- Ir5PdNi6 [Cmmm]: ML-r²SCAN DOS at EF 1.09 per eV per atom
- Rh2SnBi [Pmc2_1]: ML-r²SCAN DOS at EF 0.226 per eV per atom